Output of a DFT surrogate for real and hypothetical materials:

We ran ML-r2SCAN on a TaMo<sub>7</sub>As<sub>4</sub>Si<sub>12</sub>(112) slab (P4/mmm, No. 123) and found that its work function is 4.50 eV.

We ran ML-r2SCAN+rVV10 on BiOI monolayer/Rh (100) and found that its unrelaxed work of separation is 1.04 J/m².